Zn2Sn2AsP3 (space group C2); ML-r2SCAN+rVV10; estimated minimum direct band gap with spin-orbit coupling 0.93 eV
Ca2Fe2Zn15 (space group P21/m); ML-DFT (r2SCAN); interband part of Im ε(ω) at a photon energy of 2 eV 23.5
Cs6Sb2TeZn (space group R-3m, No. 166); ML-r2SCAN with spin–orbit coupling; CB spin-splitting coefficient α 0.0000 eV Å
As2GeTeY4 (space group P2/m, No. 10); ML-DFT (r2SCAN); elastic anisotropy (universal index) 0.61
B3C4Mn (space group Pmma, No. 51); ML-DFT (r2SCAN); energy change from FM to the most stable non-FM ordering -43 meV per magnetic atom
CeNp2O7 (space group R-3m, No. 166); ML-r2SCAN shifted to the HSE06 gap; η_max of an ideal 0.5 μm thick solar cell (direct transitions only) 13.8 %
Fe5MoO24P6 (space group P1, No. 1); ML-r2SCAN+U shifted to the HSE06 gap; zero-frequency electronic refractive index 1.87
K3TeO4F (space group P-43m); ML-DFT (r2SCAN); estimated minimum direct band gap with spin-orbit coupling 3.76 eV
F8K3V (space group C222, No. 21); ML-r2SCAN+rVV10 shifted to the HSE06 gap; reciprocal dispersive power 20.7
AgGaTa (space group P4/nmm, No. 129); ML-DFT (r2SCAN); elastic stiffness constant C44 65.4 GPa
Br2H16Sb12 (space group P21/c, No. 14); ML-r2SCAN+rVV10 shifted to the HSE06 gap; double refraction for 589 nm light 0.70
Eu3Ni3O18W2 (space group P21/c, No. 14); ML-r2SCAN+U; magnon bandwidth 24.0 meV